Calculated results with some random noise added

[approximate HSE06] diamond cubic Si, Ge-on-Si substitution next to a single Si interstitial: binding energy of the neutral pair = 0.38 eV
[approximate HSE06] monoclinic HfO2, calcium substituting for hafnium next to sulfur substituting for oxygen (remark: Ca_Hf–S_O(+4) may not be converged; the host may rearrange around Ca_Hf(0)): binding energy (positive if they attract) (Ca_Hf(0) + S_O(+4) → Ca_Hf–S_O(+4)) = 2.76 eV